Values estimated by a neural network for materials that may not exist (not calculations):

With ML-r2SCAN, we obtain for the CuAl$_2$/ZnSe (001) metal-semiconductor junction an interfacial energy of 0.6 J/m^2.
With ML-r2SCAN, we obtain for the MgAu/AlGaN$_2$ (000$\bar{1}$) metal-semiconductor junction an interfacial energy of 1.5 J/m^2.
With ML-r2SCAN, we obtain for the Cr$_3$Ga/GaSb (001) metal-semiconductor junction an interfacial energy of 1.6 J/m^2.
Calculations on the V$_3$Ge/GaAs (110) metal-semiconductor junction with ML-r2SCAN yield an interfacial energy of 1.0 J/m^2.
With ML-r2SCAN, we obtain for the Zr$_2$Pd/Cd$_2$SeTe (001) metal-semiconductor junction an interfacial energy of -0.3 J/m^2.
With ML-r2SCAN, we obtain for VNi3 on SiGe(001) an interfacial energy of 0.3 J/m^2.
Calculations on the Hf$_3$Si$_2$/GaN (000$\bar{1}$) metal-semiconductor junction with ML-r2SCAN yield an interfacial energy of 0.0 J/m^2.
Calculations on the ScAg/4H-SiC (000$\bar{1}$) metal-semiconductor junction with ML-r2SCAN yield an interfacial energy of 1.2 J/m^2.
Calculations on the MoIr$_3$/4H-SiC (000$\bar{1}$) metal-semiconductor junction with ML-r2SCAN yield an interfacial energy of 0.8 J/m^2.
With ML-r2SCAN, we obtain for WIr on InP(110) an interfacial energy of 1.0 J/m^2.
Calculations on the Hf$_2$Au/Si (110) metal-semiconductor junction, with Sn segregation with ML-r2SCAN yield an interfacial energy of 0.6 J/m^2.
With ML-r2SCAN, we obtain for the Ta$_2$Si/AlGaSb$_2$ (001) metal-semiconductor junction an interfacial energy of 1.4 J/m^2.
Calculations on the Y/N-terminated diamond (001) metal-semiconductor junction with ML-r2SCAN yield an interfacial energy of 0.0 J/m^2.
Calculations on the Ta$_3$Sb/Ga$_2$AsP (001) metal-semiconductor junction with ML-r2SCAN yield an interfacial energy of 0.8 J/m^2.
Calculations on the TiIr/AlSb (110) metal-semiconductor junction with ML-r2SCAN yield an interfacial energy of 0.6 J/m^2.
Calculations on LaSe on AlN(000-1) with ML-r2SCAN yield an interfacial energy of 1.8 J/m^2.